1. ZrZn/ZnTe(110) stack: ML-r²SCAN with HSE06 band edges (remark: this method failed a lab check) electron Schottky barrier 0.92 eV
2. Ti2SiAl (space group P4/mmm, No. 123): ML-r²SCAN predicted energy gap 0.00 eV
3. Fe(110) coating on N-terminated Ta2N(−12−11): ML-r²SCAN+rVV10 (remark: this method failed a lab check) separation work 3.83 J m-2
4. NiCo3 (space group Pmma, No. 51), (100) facet: ML-r²SCAN work function Φ 4.97 eV